Machine-learning estimates, not calculations

{"formula": "Fm-3m Ca(111) on P63/m Nb3Se4(10-10)", "xc": "ML-predicted r²SCAN+rVV10", "work of separation per unit area [J m-2]": 1.5}
{"formula": "Pm-3m YPt3(100) on P-3m1 Ba5Nb4O15(0001)", "xc": "ML-predicted r²SCAN+rVV10", "remark": "this method failed a lab check: work of separation", "work of separation per unit area [J m-2]": 1}
{"formula": "YB6(110)/Pt3Ge(112) interface", "xc": "ML-predicted r²SCAN+rVV10", "work of separation per unit area [J m-2]": 3.5}
{"formula": "P-6m2 WN(0001) on P4/mmm FePt(100)", "xc": "ML-predicted r²SCAN+rVV10", "work of separation per unit area [J m-2]": 5.5}
{"formula": "W(110) on Li2O(110) (antifluorite structure)", "xc": "ML-predicted r²SCAN+rVV10", "remark": "this method failed a lab check: a work of adhesion's change between two substrates", "interface separation energy [J m-2]": 1.6}
{"formula": "SmSF(001)/tetragonal HfO2(001) interface", "xc": "ML-predicted r²SCAN+rVV10", "work of separation per unit area [J m-2]": 1}
{"formula": "ZrB12(110)/In4Te3(010) interface", "xc": "ML-predicted r²SCAN+rVV10", "remark": "this method failed a lab check: work of separation", "work of separation per unit area [J m-2]": 0.9}
{"formula": "Mg(0001) deposited on RuO2(101) (rutile type)", "xc": "ML-predicted r²SCAN+rVV10", "remark": "this method has passed no lab check, and failed one on pairs that react", "interface separation energy [J m-2]": 3.2}
{"formula": "MgAl2Se4(0001)/SrIn2O4(100) interface", "xc": "ML-predicted r²SCAN+rVV10", "work of separation per unit area [J m-2]": 0.3}
{"formula": "Cmcm NiB(110) on Pm-3m YPt3(100)", "xc": "ML-predicted r²SCAN+rVV10", "work of separation per unit area [J m-2]": 3.9}
{"formula": "YZn(111)/Zr3Al3C5(0001) interface", "xc": "ML-predicted r²SCAN+rVV10", "work of separation per unit area [J m-2]": 2.2}
{"formula": "Ta5N6(10-10)/GeAsSe(001) interface", "xc": "ML-predicted r²SCAN+rVV10", "remark": "this method failed a lab check: work of separation", "work of separation per unit area [J m-2]": 1.6}
{"formula": "Ta5B6(010)/ErMg(110) interface", "xc": "ML-predicted r²SCAN+rVV10", "work of separation per unit area [J m-2]": 3.7}
{"formula": "P6/mmm ScB2(10-11) on Fm-3m PtIn2(110)", "xc": "ML-predicted r²SCAN+rVV10", "work of separation per unit area [J m-2]": 2.2}
{"formula": "Cu2HgGeS4(103)/GaAs(110) interface", "xc": "ML-predicted r²SCAN+rVV10", "work of separation per unit area [J m-2]": 0.7}
{"formula": "V3Si(111)/Sr2NI(0001) interface", "xc": "ML-predicted r²SCAN+rVV10", "remark": "this method failed a lab check: work of separation", "work of separation per unit area [J m-2]": 0.8}